{"formula": "PbTiO3/La0.5Y0.5ScO3 on KTa0.25Sb0.75O3(001)", "xc": "an ML model of a dielectric-dependent hybrid + spin-orbit coupling", "remark": "this method failed a lab check", "VBM of PbTiO3 relative to La0.5Y0.5ScO3 [eV]": 1.1}
{"formula": "orthorhombic LiAlP2S6", "sg": "Fdd2, no. 43", "case": "(110) surface plane", "xc": "ML-DFT (r2SCAN)", "ionization energy [eV]": 6.3}